Values estimated by a neural network for known or invented materials (not simulated directly):

Calculations on C10H10Br6OZr (P-1) with ML-r2SCAN+rVV10 yield a mean electron mass of 11.4 electron masses.